Estimates for ideal, clean interfaces

{"formula": "film of CaF2-type NiSi2(110) on sulvanite-type Cu3VSe4(100)", "xc": "ML-predicted r2SCAN+rVV10", "remark": "this method failed a lab check: work of separation", "separation work [J m-2]": 0.87}
{"formula": "film of hexagonal SrP(10-10) on orthorhombic SrZrO3(001)", "xc": "ML-predicted r2SCAN+rVV10", "separation work [J m-2]": 1.42}
{"formula": "film of MgCu2-type YPt2(110) on skutterudite CoSb3(110)", "xc": "ML-predicted r2SCAN+rVV10", "remark": "this method failed a lab check: work of separation", "separation work [J m-2]": 2.53}
{"formula": "film of face-centered cubic Au(100) on half-Heusler TaRuSb(110)", "xc": "ML-predicted r2SCAN+rVV10", "remark": "this method failed a lab check: work of separation", "separation work [J m-2]": 2.83}
{"formula": "film of hexagonal PdTe(10-10) on tetragonal Ta3B2(111)", "xc": "ML-predicted r2SCAN+rVV10", "separation work [J m-2]": 2.73}
{"formula": "film of monoclinic Ni3Sn4(001) on hexagonal Hf(10-11)", "xc": "ML-predicted r2SCAN+rVV10", "separation work [J m-2]": 3.36}
{"formula": "film of CsCl-type HoMg(100) on cubic Rb2S(110)", "xc": "ML-predicted r2SCAN+rVV10", "remark": "this method failed a lab check: work of separation", "separation work [J m-2]": 0.8}
{"formula": "Pm-3n V3Sb(100) on I4/mmm TaNi2(112)", "xc": "ML-predicted r2SCAN+rVV10", "separation work [J m-2]": 4.03}